ML-r²SCAN+rVV10 gives two-layer CrCuP₂S₆ (remark: this method failed a lab check) a work of separation of 0.268 J/m².

ML-HSE06 gives glassy Ga₀.₁₅Si₀.₄₇S₀.₃₈ (remark: a learned potential made the glass) a predicted energy gap excluding band tails of 2.22 eV.

ML-r²SCAN gives Mo₂SrS₇ (R3̄, #148) a bulk modulus B_0 of 30.1 GPa.

ML-r²SCAN with HSE06 band edges gives a missing Sn atom in Sn₂CdZr₂As₂O₁₄ (Cmcm, #63) (growth conditions giving the lowest defect formation energy) (remark: further charges may be stable) an E_form (E_F at midgap) of 5.72 eV.

ML-r²SCAN predicts that Ba3Al3TaSi2O14 (P321) has a high-frequency dielectric constant of 3.13.

ML-DD-r²SCANH with spin-orbit coupling predicts that NaInAl2Te4 (I422) has a predicted E_gap of 1.72 eV.

ML-r²SCAN+rVV10 with HSE06 band edges gives rhombohedral ZrCl₂ (0001) contacted by cubic ScRh₃ (100) (remark: this method failed a lab check) a barrier height Φ_Bn of 0.80 eV.

an ML model of a learned potential predicts that glassy Sb₀.₇Te₀.₂₈Se₀.₀₂ has a density ρ of 6.09 g cm⁻³.

ML-r²SCAN gives Ge₃MoSe₆(112̄0) (P3m1, #156) a work function Φ of 4.97 eV.

ML-r²SCAN+rVV10 predicts that CuLa₂RbS₄ (Cmcm, #63) has an average electron effective mass of 0.77 m0.

ML-r²SCAN on a learned potential's paths gives Hf vacancy hopping in Hf₂N (Pbcn, #60) (path: the easiest) a migration energy ΔE_m of 2.30 eV.

ML-r²SCAN predicts that glassy silicon lanthanum phosphorus oxynitride (La/(Si+La+P) = 0.13, P/(Si+La+P) = 0.11, N/(N+O) = 0.71) (remark: a learned potential made the glass) has a DC dielectric constant of 10.3.

ML-r²SCAN+rVV10 gives glassy Ge₀.₁₆As₀.₁₅Te₀.₆₉ (remark: a learned potential made the glass) a density ρ of 5.38 g cm⁻³.

ML-r²SCAN gives the In_Pd–Pd_In double antisite in InPdSr (Pnma, #62) (charge: 0) an energy required to interchange two atoms on nearby lattice sites of 1.03 eV.

ML-r²SCAN+rVV10 with HSE06 band edges gives Pnnm FeAs2(010) on I-42d CuInS2(110) a valence band offset ΔE_v (positive if lower in CuInS₂) of -0.17 eV.

ML-r²SCAN+rVV10 predicts that Al₃Sc (111) on a C-terminated MoC (0001) (tungsten carbide type) substrate (remark: this method failed a lab check) has a work of separation of 5.42 J/m².